Estimates, from a fitted model

Columns: ML-estimated Debye temperature [K]; ML-estimated formation enthalpy [eV per atom]; ML-estimated shear modulus [gigapascals]
P4/mmm Pt₂CuPd is 280 -0.08 66
Al5Y3S12 is 400 -1.7 38.0
Ba₂Tl is 120 -0.41 8.1
Ca₂AgBi is 200 -0.66 23.0
R3̄ B₄₁Os₈ is 730 -0.15 192
Re₀.₇₄Mo₀.₂₆C is 600 -0.11 241
P4/mbm Pr₂.₇₆Ce₀.₂₄Ga₂ is 200 -0.58 23.2
ErAl₁₁.₂₆Fe₀.₇₄ is 460 -0.22 52
Ta₀.₂Nb₁.₈SnC is 350 -0.51 80
LuPdSc₄ is 250 -0.40 29.1
V₀.₃Zr₀.₇ is 200 -0.04 25.1
Ca0.6Sr2.4SbAs is 230 -1.2 23.1
TbCuGe is 330 -0.70 53
Te2Ga0.23Pd0.77 is 210 -0.34 24.6
Mo₀.₀₆Hf₀.₉₄ is 210 -0.05 47.0
Fe₁.₈₄₈Cd₀.₇₉₂GeTe₂ is 200 -0.18 24.1
SrPd₄In₁₂ is 220 -0.46 30.2
Ti₀.₉₉Cr₀.₀₁B₁.₉₇ is 1200 -1.1 263
Ni₀.₀₉Zn₀.₉₁ is 320 -0.13 43.6
MgSiTb is 370 -0.65 53
Fm3̄m Pb₀.₇₄Sn₀.₂₆O₀.₈Te₀.₂ is 170 -1.1 20.6
CeOs2 is 190 -0.26 49.2
MnPdSi is 340 -0.51 53
MnCuN₂ is 430 -0.05 51